GeAs₂O₅ (space group P2₁)
functional: ML-r²SCAN
estimated bandgap: 4.02 eV